Learned estimates of DFT results for known or invented materials (not first-principles results):

Q: What does ML-r2SCAN+rVV10 give for CsZnAs (C2/m) (at T = 300 K)?
A: The median free path (heat carriers) is 13.4 nm.

Task: estimate the ML-r2SCAN+rVV10 result for Li$_3$LuAt$_6$ (C2) (at T = 300 K).
Answer: median free path (heat carriers) 11.9 nm

Q: What does ML-r2SCAN+rVV10 give for KEuSiS$_4$ (P2$_1$2$_1$2$_1$) (at T = 300 K)?
A: The median free path (heat carriers) is 17.2 nm.

Q: What does ML-r2SCAN+rVV10 give for CsCeCuS$_3$ (Cmcm) (at T = 300 K)?
A: The median free path (heat carriers) is 19.2 nm.

Q: What does ML-r2SCAN meta-GGA give for Mg$_2$Ge$_2$AsP$_3$ (P$\bar{1}$) (at T = 300 K)?
A: The median free path (heat carriers) is 176 nm.

Q: What does ML-r2SCAN meta-GGA give for Mg2ZnMnO6 (R3) (at 300 K)?
A: The median free path (heat carriers) is 37 nm.

Task: estimate the ML-r2SCAN+rVV10 result for KAlSb$_4$ (Pnma) (at T = 300 K).
Answer: median free path (heat carriers) 22.4 nm

Task: estimate the ML-r2SCAN+rVV10 result for BiSCl (Pnma) (at T = 300 K).
Answer: median free path (heat carriers) 12.0 nm

Task: estimate the ML-r2SCAN+U+rVV10 result for TcBr$_2$ (P$\bar{3}$m1) (at T = 300 K).
Answer: median free path (heat carriers) 26.5 nm

Task: estimate the ML-r2SCAN meta-GGA result for Sr2B2Se5 (P21/c) (at 300 K).
Answer: median free path (heat carriers) 16.5 nm

Task: estimate the ML-r2SCAN+rVV10 result for PtSnS$_4$ (Pmc2$_1$) (at T = 300 K).
Answer: median free path (heat carriers) 102 nm

Q: What does ML-r2SCAN+U give for Ca2NiWO6 (P21/c) (at 300 K)?
A: The median free path (heat carriers) is 35.5 nm.